Estimates, from a fitted model

# ML-estimated band gap [electronvolts]; ML-estimated formation enthalpy [eV/atom]
LiBaVO4: 3.65 -2.85
Cu2.58Zn0.42SbS4 (I-42m): 1.12 -0.37
cesium palladium fluoride (CsPd2F3): 1.58 -1.62
cadmium nickel sulfide (Cd0.99Ni0.01S): 2.47 -0.77
Ni(Y19O29)2: 5.06 -3.89
K3Pr0.97Ce0.03V2O8: 3.55 -2.72
NaTa2GeS10: 1.98 -0.77
Ca3MgO9Sb2: 4.54 -2.67
NaTmSiSe4: 2.60 -1.32
Zr0.75C0.25N: 1.60 -1.52
TlHg3S2BrCl2: 2.58 -0.60
NdAs5O14: 4.49 -1.79
K2Ga2SiS6: 3.60 -1.19
Si1.8Ba0.2NF5: 7.92 -3.10
RbCF3: 7.22 -2.23
In0.95Ga0.05As0.58Sb0.42: 0.19 -0.21
NaBr0.73Cl0.27: 7.09 -1.93
PbTe0.76Se0.24: 0.26 -0.39
indium silver oxide (In3AgO5): 2.58 -1.59
Gd0.584Ho0.146Yb0.1Er0.02Sc0.15VO4: 3.56 -3.13
Si0.09SnGe2.91Te4: 0.54 -0.22
Ba3Ag2(SiS4)2: 3.19 -1.47
La4Cl5O4 (C2/m): 5.44 -3.46
Cs2AlAgCl6: 5.04 -1.90
aluminum gallium phosphide (Al0.95Ga0.05P): 2.49 -0.79
manganese strontium nitride (MnSrN2): 0.66 -0.78
CsNaGa4Te5Se2: 1.78 -0.75
zinc aluminum gallium oxide (ZnAl1.03Ga0.97O4): 5.53 -2.65
Er0.85Y0.15H3 (Fm-3m): 2.41 -0.61
lanthanum samarium oxide (La0.03Sm1.97O3): 4.94 -3.78
Sr3Pr2TeO9: 3.93 -2.97
Os0.96Cr0.04SbS: 0.95 -0.33